These calculated values have been blurred a little, so none is exact.

Density functional theory with approximate hybrid DFT (HSE06) puts the E_bind (neutral defects, positive = bound) for interstitial H adjacent to a substitutional Sb dopant in diamond-cubic Ge (No. 227) at about 1.5 eV.
Applied to AlPSb (Sb fraction 0.5625)/GaAs (substrate: GaAs(001)), approximate HSE06 with spin–orbit coupling gives the electron barrier from AlP0.4375Sb0.5625 into GaAs as 0.01 eV.
With exchange and correlation described by approximate DFT (r2SCAN), the shift in band alignment of GaP with respect to silicon for substitutional N on the Si site at the GaP/Si(001) interface (incorporated dose: 1.69x10^14 at/cm2) (remark: another sort of site lies lower) is -0.05 eV.
The approximate r²SCAN with HSE06 band edges value of the E_F − E_v at the interface for VSn2 deposited on AlGaN2 (0001) (remark: this method failed its lab check) is about 3.10 eV.
Approximate hybrid DFT (HSE06) | Sc_Al, Sc_Ga or Sc_In at the In0.5Al0.5As/In0.5Ga0.5As(001) interface (incorporated dose: 1.44x10^14 at/cm2) | impurity segregation energy (interface minus bulk In0.5Al0.5As) | about -0.03 eV
What does approximate DFT (r2SCAN) give for the double donor level (+2/+1) above E_v of interstitial N in wurtzite AlN? 0.2 eV.
If approximate hybrid DFT (HSE06) is used for Ta at the Zr position adjacent to C at the O position in monoclinic ZrO2 (No. 14), the resulting metastable transition level (+6/+5) above E_v is about 1.36 eV.
[approximate r²SCAN (VASP, unrelaxed, k points: 4)] The segregation energy ΔE_seg vs. bulk for P for Si in plane 2 (site 2, with 4 Si as neighbours) at a contact of amorphous Ni0.50Si0.50 on Si, sample 2 is -0.70 eV.
